Values estimated by a neural network for materials that may not exist (not first-principles results)

## Ti0.86P0.14O2.07 glass
ML-r2SCAN+rVV10 results
remark: a learned potential made the glass
volumetric mass density: 3.62 g/cm^3

## Si0.79P0.1Mg0.07K0.04O1.92 glass
ML-r2SCAN+rVV10 results
remark: a learned potential made the glass
volumetric mass density: 2.29 g/cm^3

## Si0.55Ge0.25B0.14La0.06O1.9 glass
ML-r2SCAN+rVV10 results
remark: a learned potential made the glass
volumetric mass density: 2.84 g/cm^3

## Al0.49Zr0.23Hf0.16La0.12O1.695 glass
ML-r2SCAN+rVV10 results
remark: a learned potential made the glass
volumetric mass density: 5.37 g/cm^3

## Si0.29Te0.71 glass
ML-r2SCAN+rVV10 results
remark: a learned potential made the glass
volumetric mass density: 4.51 g/cm^3

## amorphous P83Al13Mg4 oxide
ML-r2SCAN+rVV10 results
remark: a learned potential made the glass
volumetric mass density: 2.50 g/cm^3

## In0.97Al0.03O1.5 glass
ML-r2SCAN+rVV10 results
remark: a learned potential made the glass
volumetric mass density: 6.81 g/cm^3

## amorphous Si80Ba11Mg9 oxynitride with 54% N
ML-r2SCAN+rVV10 results
remark: a learned potential made the glass
volumetric mass density: 3.20 g/cm^3

## Bi0.76Nb0.24O1.74 glass
ML-r2SCAN+rVV10 results
remark: a learned potential made the glass
volumetric mass density: 7.61 g/cm^3

## amorphous Ta54B19Al16Hf11 oxynitride with 12% N
ML-r2SCAN+rVV10 results
remark: a learned potential made the glass
volumetric mass density: 6.76 g/cm^3

## Ca0.45Zr0.38Y0.17O1.465 glass
ML-r2SCAN+rVV10 results
remark: a learned potential made the glass
volumetric mass density: 4.33 g/cm^3

## Ge0.61Zn0.29Ga0.1O1.66 glass
ML-r2SCAN+rVV10 results
remark: a learned potential made the glass
volumetric mass density: 4.60 g/cm^3

## amorphous Sb17Sn4S63Se16
ML-r2SCAN+rVV10 results
remark: a learned potential made the glass
volumetric mass density: 3.49 g/cm^3

## Fe0.49Ga0.24P0.27 glass
ML-r²SCAN results
remark: a learned potential made the glass
volumetric mass density: 6.70 g/cm^3

## Ni0.67Co0.15Ta0.08B0.1 glass
ML-r²SCAN results
remark: a learned potential made the glass
volumetric mass density: 9.88 g/cm^3

## amorphous Si6Te82Se12
ML-r2SCAN+rVV10 results
remark: a learned potential made the glass
volumetric mass density: 5.37 g/cm^3

## amorphous Al52Si38Ni10 oxide
ML-r2SCAN+rVV10 results
remark: a learned potential made the glass
volumetric mass density: 2.88 g/cm^3

## Sn0.7Ga0.16Zn0.14O1.78 glass
ML-r2SCAN+rVV10 results
remark: a learned potential made the glass
volumetric mass density: 6.34 g/cm^3

## Co0.75W0.04B0.21 glass
ML-r²SCAN results
remark: a learned potential made the glass
volumetric mass density: 9.07 g/cm^3

## Sc0.6Te0.16Se0.24 glass
ML-r2SCAN+rVV10 results
remark: a learned potential made the glass
volumetric mass density: 4.34 g/cm^3

## amorphous Bi57Pd30Ba13 oxynitride with 7% N
ML-r2SCAN+rVV10 results
remark: a learned potential made the glass
volumetric mass density: 7.35 g/cm^3

## SiAlBOxNy glass (Si:Al:B = 62:28:10, O:N = 88:12)
ML-r2SCAN+rVV10 results
remark: a learned potential made the glass
volumetric mass density: 2.45 g/cm^3

## amorphous Te71La14Y8Al7 oxide
ML-r2SCAN+rVV10 results
remark: a learned potential made the glass
volumetric mass density: 5.44 g/cm^3

## B0.23P0.77 glass
ML-r²SCAN results
remark: a learned potential made the glass
volumetric mass density: 3.43 g/cm^3

## Mo0.77B0.16P0.07 glass
ML-r²SCAN results
remark: a learned potential made the glass
volumetric mass density: 9.12 g/cm^3

## amorphous As9Te52S39
ML-r2SCAN+rVV10 results
remark: a learned potential made the glass
volumetric mass density: 4.53 g/cm^3

## Ga0.89Sn0.05Zn0.06O1.495 glass
ML-r2SCAN+rVV10 results
remark: a learned potential made the glass
volumetric mass density: 5.36 g/cm^3

## Sn0.56Ti0.21Hf0.18Ga0.05O1.975 glass
ML-r2SCAN+rVV10 results
remark: a learned potential made the glass
volumetric mass density: 6.60 g/cm^3

## Na0.44Nb0.36Zr0.2O1.52 glass
ML-r2SCAN+rVV10 results
remark: a learned potential made the glass
volumetric mass density: 4.12 g/cm^3

## amorphous Co68Nb11B21
ML-r²SCAN results
remark: a learned potential made the glass
volumetric mass density: 8.39 g/cm^3

## Ba0.61Ga0.26As0.13 glass
ML-r2SCAN+rVV10 results
remark: a learned potential made the glass
volumetric mass density: 4.75 g/cm^3

## amorphous Zr52Ta20La15Ti13 oxide
ML-r2SCAN+rVV10 results
remark: a learned potential made the glass
volumetric mass density: 6.05 g/cm^3